Output of a DFT surrogate (not first-principles results):

Calculations on a monoclinic La$_2$Se$_3$(1 0 -1) slab in P2$_1$/m with ML-DFT (r2SCAN) yield a specific surface energy of 0.47 J m-2. Calculations on tetragonal MgIrSi in I4/mmm with ML-DFT (r2SCAN) yield a bulk modulus K of 130 GPa. Calculations on a N$_\text{Se}$ center in rhombohedral ZnAlPSe in R3m (at the defect's most favorable μ limit) with ML-r2SCAN with HSE06 band edges (remark: further charges may be stable) yield an energy of defect formation with the Fermi level at the gap centre of 2.10 eV. Calculations on a monoclinic TiPN$_3$(2 0 -1) slab in C2/c (from the bulk band edges) with ML-DFT (r2SCAN) yield a valence band maximum below the vacuum level of 6.60 eV.